Surrogate-model predictions

Q: What does estimated r2SCAN give for interstitial Si diffusion in CaF2 in Fm-3m, #225 (fluorite-type, net charge 0)?
A: The migration barrier is 0.82 eV.